Q: What does ML-HSE06+SOC give for Zn0.5Cd0.5S/GaAs on Si(001) (remark: this method failed a lab check)?
A: The hole barrier from the first layer into the second is -1.54 eV.

Q: What does ML-HSE06+SOC give for In0.375Al0.625As0.5625Sb0.4375/In0.875Al0.125P on InAs(110) (remark: this method failed a lab check)?
A: The electron barrier from the first layer into the second is -0.55 eV.